Approximate values from a learned model for real and hypothetical materials.

ML-r2SCAN run on Ga1 Mg1 Pt1 Sr1 (space group Amm2) finished: plasma frequency along the direction where it is lowest = 2.70 eV
ML-r2SCAN+rVV10 run on K1 La1 Se1 Sr1 (space group R3m) finished: plasma frequency along the direction where it is lowest = 0.82 eV
ML-r2SCAN run on Mg2TiNi9 (space group Pnnm) finished: plasma frequency along the direction where it is lowest = 2.79 eV
ML-r2SCAN run on Cu1 Ga2 Ir4 Mn1 (space group C2/c) finished: plasma frequency along the direction where it is lowest = 3.19 eV
ML-r2SCAN run on Ba1 Ca7 In7 Ir9 Sr2 (space group Pm) finished: plasma frequency along the direction where it is lowest = 1.56 eV
ML-r2SCAN+rVV10 run on C1 La1 Ni2 Ti1 (space group P4/nmm) finished: plasma frequency along the direction where it is lowest = 2.11 eV
ML-r2SCAN run on ZrMoCu (space group Imma) finished: plasma frequency along the direction where it is lowest = 3.73 eV
ML-r2SCAN run on Ga1 La1 Sr2 (space group P4mm) finished: plasma frequency along the direction where it is lowest = 1.16 eV
ML-r2SCAN run on In1 Mg2 Sn2 (space group P4/mbm) finished: plasma frequency along the direction where it is lowest = 5.50 eV
ML-r2SCAN run on Al2 In1 Rh1 (space group Pmmn) finished: plasma frequency along the direction where it is lowest = 4.10 eV
ML-r2SCAN run on ScSb2PdO (space group P4/mmm) finished: plasma frequency along the direction where it is lowest = 2.68 eV
ML-r2SCAN run on Ba1 P3 Ru1 (space group Cmcm) finished: plasma frequency along the direction where it is lowest = 1.67 eV
ML-r2SCAN run on Al2 Ir1 Ni2 Rh1 Ti2 (space group P-4m2) finished: plasma frequency along the direction where it is lowest = 1.66 eV
ML-r2SCAN run on Ag5 Ba6 Mg3 Tc1 Y2 (space group Cc) finished: plasma frequency along the direction where it is lowest = 1.31 eV
ML-r2SCAN run on MnZrAs (space group P4/nmm) finished: plasma frequency along the direction where it is lowest = 1.93 eV
ML-r2SCAN run on Au1 In3 Pt1 Sc3 (space group P-6) finished: plasma frequency along the direction where it is lowest = 3.02 eV
ML-r2SCAN run on Mg1 Sc1 Zn17 (space group R3m) finished: plasma frequency along the direction where it is lowest = 4.01 eV
ML-r2SCAN run on Au1 Co1 Rh6 (space group P4/mmm) finished: plasma frequency along the direction where it is lowest = 5.19 eV
ML-r2SCAN run on C1 Fe1 Y2 Zn1 (space group P4/mmm) finished: plasma frequency along the direction where it is lowest = 2.45 eV
ML-r2SCAN run on Au2 Ba6 Ir1 Pt1 (space group R3) finished: plasma frequency along the direction where it is lowest = 1.94 eV
ML-r2SCAN run on Cu3 Ir1 K1 Na1 Sn4 (space group R3m) finished: plasma frequency along the direction where it is lowest = 2.15 eV
ML-r2SCAN run on Cu3ZrO5 (space group P63/mmc) finished: plasma frequency along the direction where it is lowest = 1.09 eV
ML-r2SCAN run on Na4 Rh5 Sc6 Zn15 (space group P-3m1) finished: plasma frequency along the direction where it is lowest = 1.98 eV
ML-r2SCAN run on Pt5 S1 Zn1 (space group P4/mmm) finished: plasma frequency along the direction where it is lowest = 2.50 eV
ML-r2SCAN run on Ba2Mg2ZnIn4Ge (space group Imm2) finished: plasma frequency along the direction where it is lowest = 2.11 eV
ML-r2SCAN run on Sc5Ti12Cu5PdPt (space group Pmc21) finished: plasma frequency along the direction where it is lowest = 1.03 eV
ML-r2SCAN run on La6GaSn2 (space group P-62m) finished: plasma frequency along the direction where it is lowest = 1.24 eV
ML-r2SCAN run on Nb1 P2 Pd1 (space group Pnma) finished: plasma frequency along the direction where it is lowest = 2.47 eV
ML-r2SCAN run on Mn9Co16Si7 (space group P-4m2) finished: plasma frequency along the direction where it is lowest = 3.02 eV
ML-r2SCAN run on Ag1 Co2 Y3 (space group P4/mmm) finished: plasma frequency along the direction where it is lowest = 2.85 eV
ML-r2SCAN run on As6 Ca3 Hf2 Th1 (space group C2/m) finished: plasma frequency along the direction where it is lowest = 1.76 eV
ML-r2SCAN run on Pd1 Sc1 Ti1 (space group Pnma) finished: plasma frequency along the direction where it is lowest = 1.61 eV